Neither calculated nor measured, every value below is a machine-learned model's estimate of what the named method would find. Some random noise has been added.

The best-site segregation energy (interface minus semiconductor interior) for a single sodium interstitial in the interfacial region of Zr5Ge3/Si(111) (remark: an idealized interface), according to ML-r²SCAN, is about -1.93 eV.
Based on ML-r²SCAN, the interfacial segregation energy for carbon at an interstitial site placed at the HfRh3-on-Si(110) interface (remark: an idealized interface) is estimated at -1.92 eV.
The segregation energy per atom (most stable interface position minus a position inside the semiconductor) that ML-r²SCAN assigns to an interface between Yb and Ge(111) containing one silver atom in an interstitial position (remark: an idealized interface) is about -2.29 eV.
Evaluating the segregation energy (best interface site versus semiconductor bulk, negative values favour pile-up) for selenium occupying one Ge site at the Ge(110) face beneath a layer of Ag (remark: an idealized interface) with ML-r²SCAN gives -2.41 eV.
ML-r²SCAN predicts the segregation energy per dopant atom for a single scandium interstitial at the junction of Mo3Ge (A15) and Ge(111) (remark: an idealized interface) to be about -1.9 eV.
The ML-r²SCAN value of the solute segregation energy (energy with the dopant at its preferred interface site less that with it in the semiconductor) for substitutional selenium at the interface of Nb4N5 on Si(001) (remark: an idealized interface) is -1.7 eV.
For one chlorine atom in an interstitial position at the plane of contact between Mo (bcc) and SiGe(001) (remark: an idealized interface), we find the ML-r²SCAN interfacial segregation energy to be about -3.71 eV.
Estimated segregation energy (negative when the best interface site is more stable than a site inside the semiconductor) for a substitutional selenium atom sitting between the Ti2Ga3 film and the Ge(111) surface (remark: an idealized interface) (ML-r²SCAN): about -2.3 eV.
The predicted interfacial dopant segregation energy for interstitial zinc at the junction of Mo3Ge (A15) and Si(110) (remark: an idealized interface), using ML-r²SCAN, is -2.2 eV.
In the ML-r²SCAN description of the Be_Ge substitutional defect at the interface that Ge(111) forms with Hf5Si3 (Mn5Si3 type) (remark: an idealized interface), the segregation energy (energy change on moving the dopant from inside the semiconductor to its most stable interface site) is about -1.7 eV.
When an interstitial sulfur atom at the boundary between Ge(001) and a film of NiGe (remark: an idealized interface) is treated with ML-r²SCAN, the best-site segregation energy (interface minus semiconductor interior) is about -0.70 eV.
For reference, the ML-r²SCAN solute segregation energy (energy with the dopant at its preferred interface site less that with it in the semiconductor) for Pt (fcc) on Si(001) with an extra zirconium atom between lattice sites at the interface (remark: an idealized interface) is -3.41 eV.
